Approximate values from a learned model for known or invented materials.

- AsGe3N5 (space group P21/c, No. 14): ML-r2SCAN net magnetic moment μ 0.000 μB/atom